Estimates, from a fitted model

# ML-estimated static dielectric constant; ML-estimated thermal conductivity [W/(m K)]
Ca2SnCl8: 6.2 0.90
Ca4Yb3ErO10: 17.5 2.75
BaZr0.998Cr0.002O3 [No. 62]: 49.7 6.5
Ga(SO4)(OH): 7.8 3.27
Li5ReSb4: 16.9 2.02
HN3: 3.85 3.22
Sr4SmB3O10 [No. 8]: 10.9 1.41
SnCl4 (tin(IV) chloride): 4.53 1.25
O6SWZn: 11.4 1.99
Na2NiV4O12: 9.2 2.42
SrCuSb2O7 [No. 14]: 11.6 2.91
Mg0.6Ni0.4Ti2O5 [No. 63]: 19.2 2.85
Nd2V2O7Cl2: 12.2 3.32
Ba2MgGe0.88Si1.12O7: 8.7 2.02
TbTiNbO6: 28.3 2.11
CaMnS3: 13.7 1.77
YLuO3: 16.9 4.68
Cs3NaW2O8: 7.0 1.03
F (fluorine): 2.82 2.33
MnCoB2O6: 9.1 7.3
SmTaSiO6 [Pbcn]: 21.5 2.47
Sr3ZnO4: 13.1 2.61
Pr2NiSeO6: 15.2 1.88
Ba2PrPO6: 19.3 1.80